ML-r²SCAN+rVV10 gives R-3m AgScO2(0001) on P-3m1 Pd3P2S8(0001) (remark: this method failed a lab check) a work of separation of 0.69 J/m².